Estimates, from a fitted model

Columns: ML-estimated band-gap energy [eV]; ML-estimated modulus of rigidity [GPa]; ML-estimated total thermal conductivity [W/(m K)]; ML-estimated enthalpy of formation [eV/at.]; ML-estimated Young's modulus [gigapascals]
Zn0.06Ba0.94S: 3.6 25 2.2 -2.32 64
In2.7Ga0.3Ge0.001N3: 1.1 61 31 -0.14 154
Mn0.1Ni0.9O: 3.7 90 13 -1.34 222
Gd5Ta3O16: 4.9 76 2.7 -3.59 189
CuGe0.48Si0.52O3 (R-3, no. 148): 3.5 37 4.8 -1.88 102
Cu0.7507Ag0.2502Al4.386Se8.613: 2.1 21 1.8 -0.94 53
ordered TlAlSe0.5S1.5: 2.5 15 0.75 -0.97 37.7
Ni2PbO2: 1.4 31 11 -0.88 80
ZnFe2S4: 0.71 30 4.7 -0.69 80
LiSmTe2: 1.6 20 1.3 -1.48 49.3
BaAl0.2Ga1.8SiS6: 3.7 23 0.9 -1.32 60
Gd4GaBiS9: 2.1 31 0.79 -1.74 78
Ba1.8Sr1.2Gd2As4S16: 2.5 16 0.8 -1.17 41.0
K4B9Te9: 2.1 13 2.9 -0.28 32.7
V2Cd2P4O13: 2.6 38 3.0 -2.34 98
DyCr2ClO9 (Pbcm, no. 57): 2.5 19 2.4 -1.89 50.0